ML-r2SCAN predicts that a (113) slab of tetragonal Co3SiSn (space group P4/nmm) has a vacuum work function of 4.61 eV. ML-r2SCAN gives Ca2Al2O5 (space group P21/c) a static k value of 9.7. an ML model of a dielectric-dependent hybrid + SOC gives the β-(Al0.75In0.25)2O3/β-Al0.75In0.5Ga0.75O3 heterojunction on β-In0.25Ga1.75O3(010) (remark: this method failed a lab check) a valence band lineup (first layer measured from the second layer) of -0.25 eV. ML-r2SCAN gives tetragonal Cd3Cu2Ge4S12 (space group I-4) an elastic shear modulus of 22.0 GPa. ML-HSE06 predicts that monoclinic C21H48N3CaZn (space group Cm) has a predicted bandgap energy of 3.43 eV. ML-r2SCAN+rVV10 predicts that Pt and Cu on each other's sites in ScPt2Cu (space group I4/mmm) (charge: 0) has a defect formation energy E_form of a closely spaced antisite pair of 1.11 eV. ML-r2SCAN+rVV10 gives amorphous Zn57In26Hf11Al6 oxide (remark: a learned potential made the glass) an energy of formation from the elements of -2.02 eV atom⁻¹. ML-r2SCAN gives a (10-10) slab of hexagonal Al2O2Se (space group P63/mmc) (from the bulk band edges) a VBM depth below vacuum of 6.06 eV. ML-r2SCAN predicts that Rh2GeAs (space group Pmc21) has a B0 of 176 GPa. ML-r2SCAN+rVV10 predicts that AgInSbS4 (space group Imma) has an enthalpy of formation of -0.41 eV atom⁻¹. ML-r2SCAN+rVV10 predicts that amorphous Al66V34 oxide (remark: a learned potential made the glass) has an energy of formation from the elements of -3.04 eV atom⁻¹. ML-r2SCAN gives trigonal ordered Sr1.5Ca1.5Hf2Ni (space group P-31m) an intraband plasma frequency of 2.05 eV. ML-r2SCAN predicts that CoGaAl2O6 (space group Pc) has an elastic shear modulus of 145 GPa. ML-r2SCAN+rVV10 with HSE06 band edges gives a film of MgBe2N2(10-11) (P-3m1) on lead selenide (100) (Fm-3m) a valence band lineup (film measured from the substrate) of -0.50 eV. ML-r2SCAN+rVV10 gives SbAsSe2S (space group P21/c) an electron effective mass m* of 0.48 m_0. ML-HSE06 + SOC gives the In0.1875Ga0.8125As0.75P0.25/In0.125Ga0.875As0.6875Sb0.3125 heterojunction on Ge(110) (remark: this method failed a lab check) a conduction band lineup (second layer measured from the first layer) of 0.00 eV.